Rough figures, taken from calculations and perturbed at random

approximate HSE06 run on diamond, As on C's site next to a vacancy of C finished: binding energy (attraction positive) for As_C(+1) + v_C(-1) → As_C–v_C(0) = 7.34 eV
approximate HSE06 run on c-BN, C on N's site next to Si on B's site finished: binding energy (positive if they attract) (between neutral defects) = 5.64 eV
approximate HSE06 run on baddeleyite (ZrO2), nearest-neighbour pair of Mg at a site normally held by Zr and Nb on the Zr sublattice finished: association energy for Mg_Zr(-2) + Nb_Zr(0) → Mg_Zr–Nb_Zr(-2) = 0.12 eV
approximate HSE06 run on rutile SnO2 in P42/mnm, In_Sn-In_Sn complex finished: reaction energy gain for In_Sn(-1) + In_Sn(-1) → In_Sn–In_Sn(-2) = -0.26 eV